Q: What does ML-r²SCAN with HSE06 band edges give for an O vacancy defect in monoclinic Gd2WO6 [No. 13] (defect formation energy minimized over growth conditions) (remark: further charges may be stable)?
A: The defect formation energy E^f for a mid-gap Fermi level is -0.64 eV.

Q: What does ML-r²SCAN+rVV10 with HSE06 band edges give for a Mn interstitial in monoclinic MnSn5Se6 [No. 12] (defect formation energy minimized over growth conditions) (remark: further charges may be stable)?
A: The defect formation energy E^f for a mid-gap Fermi level is 1.26 eV.

Q: What does an ML model of the study of a defect (r²SCAN, against HSE06's band edges, with one trapped carrier's self-interaction removed) give for Sc-site Sn in triclinic ScGa3O6 [No. 2] (remark: further charges may be stable)?
A: The E_form (mid-gap Fermi level, growth conditions favoring the defect) is -0.80 eV.

Q: What does an ML model of the study of a defect (r²SCAN, against HSE06's band edges) give for Cu-site Sc in orthorhombic Cu3PSe2S2 [No. 31] (remark: further charges may be stable)?
A: The E_form (mid-gap Fermi level, growth conditions favoring the defect) is 2.85 eV.

Q: What does ML-r²SCAN with HSE06 band edges give for Ga-site In in orthorhombic GaAl3N4 [No. 31] (defect formation energy minimized over growth conditions) (remark: further charges may be stable)?
A: The defect formation energy E^f for a mid-gap Fermi level is 1.11 eV.

Task: estimate the ML-r²SCAN with HSE06 band edges result for Ti-site Sc in trigonal CrTiNbO6 [No. 149] (defect formation energy minimized over growth conditions) (remark: further charges may be stable).
Answer: defect formation energy E^f for a mid-gap Fermi level 0.49 eV

Q: What does an ML model of the study of a defect (r²SCAN, against HSE06's band edges) give for H in an interstitial position in trigonal Y2ScN3 [No. 164] (remark: further charges may be stable)?
A: The E_form (mid-gap Fermi level, growth conditions favoring the defect) is 0.45 eV.

Task: estimate the ML model of the study of a defect (r²SCAN, against HSE06's band edges) result for Sc-site Zr in monoclinic NiScAlS4 [No. 9] (remark: further charges may be stable).
Answer: E_form (mid-gap Fermi level, growth conditions favoring the defect) 0.12 eV

Task: estimate the ML-r²SCAN+rVV10 with HSE06 band edges result for Te-site F in tetragonal In2GeTe [No. 122] (defect formation energy minimized over growth conditions) (remark: further charges may be stable).
Answer: defect formation energy E^f for a mid-gap Fermi level 1.32 eV

Task: estimate the ML-r²SCAN with HSE06 band edges result for Mg on Na's site in Na2ZnSnS4 [Pc] (in the growth that favours it most) (remark: further charges may be stable).
Answer: defect formation energy E^f for a mid-gap Fermi level 0.30 eV

Task: estimate the ML-r²SCAN+rVV10 with HSE06 band edges result for Br in an interstitial position in monoclinic PtN2S2 [No. 12] (defect formation energy minimized over growth conditions) (remark: further charges may be stable).
Answer: defect formation energy E^f for a mid-gap Fermi level 2.76 eV

Q: What does ML-r²SCAN with HSE06 band edges give for S-site N in monoclinic Cu2Al2TeS3 [No. 5] (defect formation energy minimized over growth conditions) (remark: further charges may be stable)?
A: The defect formation energy E^f for a mid-gap Fermi level is 1.73 eV.

Q: What does ML-r²SCAN with HSE06 band edges give for a K vacancy defect in monoclinic KAuF4 [No. 15] (defect formation energy minimized over growth conditions) (remark: further charges may be stable)?
A: The defect formation energy E^f for a mid-gap Fermi level is 0.71 eV.

Task: estimate the ML-r²SCAN with HSE06 band edges result for Se-site F in monoclinic CuBSeS [No. 9] (defect formation energy minimized over growth conditions) (remark: further charges may be stable).
Answer: defect formation energy E^f for a mid-gap Fermi level 2.16 eV

Task: estimate the ML-r²SCAN with HSE06 band edges result for Co on C's site in Mg2C3 [C2/m] (in the growth that favours it most) (remark: further charges may be stable).
Answer: defect formation energy E^f for a mid-gap Fermi level 2.95 eV

Q: What does ML-r²SCAN with HSE06 band edges give for H in an interstitial position in triclinic CaGe2O5 [No. 2] (defect formation energy minimized over growth conditions) (remark: further charges may be stable)?
A: The defect formation energy E^f for a mid-gap Fermi level is 0.30 eV.

Q: What does ML-r²SCAN+rVV10 with HSE06 band edges give for Mn on Al's site in Al2BiSb [I-42d] (in the growth that favours it most) (remark: further charges may be stable)?
A: The defect formation energy E^f for a mid-gap Fermi level is 0.94 eV.

Q: What does an ML model of the study of a defect (r²SCAN+rVV10, against HSE06's band edges) give for H in an interstitial position in monoclinic SiTeS [No. 14] (remark: further charges may be stable)?
A: The E_form (mid-gap Fermi level, growth conditions favoring the defect) is 1.70 eV.

Q: What does ML-r²SCAN with HSE06 band edges give for antisite Sr on the I sublattice in tetragonal Sr2InO3I [No. 129] (defect formation energy minimized over growth conditions) (remark: further charges may be stable)?
A: The defect formation energy E^f for a mid-gap Fermi level is 1.94 eV.

Q: What does ML-r²SCAN with HSE06 band edges give for Ta vacancy in Ca2LaTaO6 [R-3] (in the growth that favours it most) (remark: further charges may be stable)?
A: The defect formation energy E^f for a mid-gap Fermi level is 3.82 eV.

Q: What does ML-r²SCAN with HSE06 band edges give for Sn-site Fe in orthorhombic SnGeO4 [No. 65] (defect formation energy minimized over growth conditions) (remark: further charges may be stable)?
A: The defect formation energy E^f for a mid-gap Fermi level is 0.99 eV.

Q: What does ML-r²SCAN+rVV10 with HSE06 band edges give for vanadium-site Nb in tetragonal Cu6TaVSe8 [No. 115] (defect formation energy minimized over growth conditions) (remark: further charges may be stable)?
A: The defect formation energy E^f for a mid-gap Fermi level is 0.17 eV.

Task: estimate the ML-r²SCAN with HSE06 band edges result for a Fe interstitial in trigonal Fe4Bi8Rh6O27 [No. 165] (defect formation energy minimized over growth conditions) (remark: further charges may be stable).
Answer: defect formation energy E^f for a mid-gap Fermi level 3.05 eV

Q: What does ML-r²SCAN with HSE06 band edges give for In-site Mg in trigonal LiInMo3O8 [No. 156] (defect formation energy minimized over growth conditions) (remark: further charges may be stable)?
A: The defect formation energy E^f for a mid-gap Fermi level is 0.34 eV.